Estimated by a model fitted to DFT

diamond, single C vacancy as a nearest neighbour of one Zn atom in place of a host C atom by surrogate HSE06 (remark: shallow levels aren't counted) -> location of ε(0/-1) above the valence band edge 1.86 eV
h-BN in P63/mmc, complex of a Hf_B substitution and interstitial manganese by estimated HSE06 -> energy gain upon Hf_B(+1) + Mn_i(0) → Hf_B–Mn_i(+1) 1.65 eV